ML estimates for known or invented materials (not first-principles results).

At the ML-HSE06 + spin-orbit coupling level, the interface of In<sub>0.125</sub>Ga<sub>0.875</sub>As<sub>0.8125</sub>P<sub>0.1875</sub> with In<sub>0.8125</sub>Ga<sub>0.1875</sub>As<sub>0.8125</sub>P<sub>0.1875</sub>, pseudomorphic on In<sub>0.75</sub>Al<sub>0.25</sub>As(001) (remark: this method failed a lab check) shows an E<sub>v</sub>(In<sub>0.125</sub>Ga<sub>0.875</sub>As<sub>0.8125</sub>P<sub>0.1875</sub>) - E<sub>v</sub>(In<sub>0.8125</sub>Ga<sub>0.1875</sub>As<sub>0.8125</sub>P<sub>0.1875</sub>) of 0.24 eV.
According to ML-r2SCAN+rVV10, amorphous Ge45In42Zn13 oxide (remark: a learned potential made the glass) has a formation energy of -1.75 eV per atom.